Within ML-r2SCAN+rVV10, triclinic Ne3K2Te2Pt (P1) (at 300 K) is found to have an isotopically pure lattice thermal conductivity of 0.79 W/(m K).
tetragonal K2In7Bi(110) (P4mm) was studied in ML-r2SCAN+rVV10, where its surface energy equals 0.53 J/m².